# A fitted model's guesses for materials that may not exist

Task: estimate the ML-HSE06 result for the point defect Mn$_{\mathrm{Te}}$ in Bi$_{2}$TeS$_{2}$ (space group R3m, No. 160) (remark: further charges may be stable).
Answer: donor level (1+/0) above E$_{v}$ 0.49 eV

Task: estimate the ML-r²SCAN with HSE06 band edges result for vanadium substituting for sodium in Cs$_{2}$NaScF$_{6}$ (space group Fm$\bar{3}$m, No. 225) (remark: further charges may be stable).
Answer: donor level (1+/0) above E$_{v}$ 6.33 eV

Task: estimate the ML-r²SCAN+rVV10 with HSE06 band edges result for the point defect La$_{\mathrm{Se}}$ in Rb$_{3}$GePSe$_{7}$ (space group P$\bar{1}$, No. 2) (remark: further charges may be stable).
Answer: donor level (1+/0) above E$_{v}$ 1.30 eV

Task: estimate the ML-r²SCAN+rVV10 with HSE06 band edges result for the point defect In$_{\mathrm{Cd}}$ in ordered CdSe$_{0.75}$S$_{0.25}$ (space group Pmn2$_{1}$, No. 31) (remark: further charges may be stable).
Answer: donor level (1+/0) above E$_{v}$ 1.71 eV